## F₆OSr₄ (P4₂/nmc)
ML-DFT (r2SCAN) results
formation enthalpy: -3.9 eV/atom

## β-AlIn₀.₂₅Ga₀.₇₅O₃/β-ScGaO₃ heterojunction, coherently strained to (010)-oriented β-Ga₂O₃
an ML model of a dielectric-dependent hybrid + SOC results
remark: this method failed a lab check
Ec(β-ScGaO₃) - Ec(β-AlIn₀.₂₅Ga₀.₇₅O₃): 0.5 eV

## RuSe (P4/nmm)
ML-r2SCAN+rVV10 results
plasma energy ħω_p: 3.0 eV

## Mg₄O₁₃Sb₆ (Amm2)
an ML model of a calculation of effective masses (r2SCAN on HSE06's structure, without spin-orbit coupling) results
average hole effective mass: 1.8 m_e

## amorphous Sc59Al41 oxide
ML-r2SCAN with HSE06's shift results
remark: a learned potential made the glass; this method failed a lab check
predicted Tauc band gap: 5.7 eV

## N₂O₃Ti₃ (Cm)
ML-hybrid DFT (HSE06) results
optical permittivity ε_opt: 6.7

## ZrMo₂/ZnO (0001̄) metal-semiconductor junction
ML-r2SCAN with HSE06 band edges results
remark: this method failed a lab check
barrier height ΦBn: 0.1 eV

## CInLaY₂ (P4/mmm), (112) surface
ML-DFT (r2SCAN) results
E_vac − EF: 2.6 eV

## amorphous Al66Sb34 oxide
ML-DFT (r2SCAN) results
remark: a learned potential made the glass
energy of formation per atom: -2.6 eV/atom

## AsCdFeO (Pca2₁)
ML-r2SCAN+rVV10 results
predicted VBM–CBM gap: 0.1 eV

## Co₂GaPa (I4/mmm)
ML-DFT (r2SCAN) results
plasma energy ħω_p: 3.6 eV

## Na3LuO3 (C2/m), at 300 K
ML-DFT (r2SCAN) results
lattice thermal conductivity without isotope scattering: 4 W/(m K)